Estimates, from a fitted model

# ML-estimated highest optical phonon frequency [cm⁻¹]; ML-estimated volume per atom [Å^3]; ML-estimated Debye temperature [K]; ML-estimated modulus of rigidity [GPa]
In₃As [Pm3̄n, cubic] = 160 25.4 169 19
Sn₀.₀₉Ge₀.₉₁ = 290 23.5 335 44
CoAl2S4 = 470 18.24 391 36
GeGaO = 560 17.32 328 36
As₄O₁₅Ta₂ [P1̄, triclinic] = 1000 14.21 358 39
Tl₀.₉₄Mo₂.₄Cu₀.₆S₃ = 450 19.83 210 23
trisodium phosphate (Na₃PO₄) = 1100 12.43 481 29
Ir₂Cd₂O₇ = 660 11.78 407 70
La₀.₀₉Ce₀.₉₁O₁.₉ = 510 13.62 448 79
NiSr₂Ge₂O₇ = 880 14.71 398 38
Mn3Si2Sb6 = 350 22.9 251 31
AuNaB₂ = 1100 13.75 329 43
CaSb2O4 = 700 17.13 260 19
NiY₂SrO₅ = 770 13.00 420 75
Mn₀.₀₂Zn₀.₉₈Se = 220 22.8 272 28
CoCeF₇ = 630 14.07 255 18